Inset: the cesium sodium aluminum hydride Cs₂NaAlH₆; ML-estimated band gap = 3.2 eV.
Inset: TaAl3Pt; ML-estimated electrical resistivity = 91 μΩ cm.
Inset: the barium titanium zirconium oxide BaTi₀.₅₁Zr₀.₄₉O₃; ML-estimated band gap = 3.5 eV.
Inset: the thallium indium fluoride TlIn₄F₁₃; ML-estimated elastic constant C12 = 21.2 GPa.